Estimates for ideal, clean interfaces

{"formula": "CoF2(100)/Si(111) interface", "xc": "surrogate r2SCAN+rVV10", "separation work [J m-2]": 1.78}